The point defect O$_\text{i}$ in BaGe$_4$O$_9$ (P321, no. 150) was studied in ML-r2SCAN with HSE06 band edges (remark: further charges may be stable), where its trap level E$_t$ − E$_v$ (−1/0) equals 3.21 eV. Sn$_2$RuCa (Cmcm, no. 63) was studied in ML-DFT (r2SCAN), where its rigidity modulus equals 37.8 GPa. Within an ML model of a dielectric-dependent hybrid+SOC, Y$_{0.5}$Bi$_{0.5}$ScO$_3$/SrHf$_{0.25}$Sn$_{0.75}$O$_3$ (substrate: Sr$_{0.5}$Ca$_{0.5}$HfO$_3$(001)) (remark: this method failed a lab check) is found to have an E$_c$(SrHf$_{0.25}$Sn$_{0.75}$O$_3$) - E$_c$(Y$_{0.5}$Bi$_{0.5}$ScO$_3$) of -0.27 eV. Within ML-hybrid DFT (HSE06), ZnMgLu$_4$Te$_8$ (Fd$\bar{3}$m, no. 227) is found to have a predicted bandgap energy of 0.73 eV. Within ML-DFT (r2SCAN), a (021) slab of AlErC (Cmcm, no. 63) is found to have a surface energy per unit area of 1.66 J m⁻². an ytterbium(100) (Fm$\bar{3}$m)/lanthanum phosphide (100) (Fm$\bar{3}$m) Schottky contact was studied in ML-r2SCAN+rVV10 with HSE06 band edges (remark: this method failed a lab check), where its electron Schottky barrier equals -0.48 eV. The point defect Si$_\text{As}$ in Rb$_3$AsSe$_3$ (P2$_1$3, no. 198) (at the defect's most favorable μ limit) was studied in ML-r2SCAN+rVV10 with HSE06 band edges (remark: further charges may be stable), where its ΔH$_f$ (E$_F$ = E$_{VBM}$ + E$_g$/2) equals 1.28 eV. a silver indium sulfide (101) (I$\bar{4}$2d)/Bi$_{12}$GeO$_{20}$(110) (I23) heterostructure was studied in ML-r2SCAN+rVV10 with HSE06 band edges, where its E$_v$(AgInS$_2$) - E$_v$(Bi$_{12}$GeO$_{20}$) equals 0.99 eV.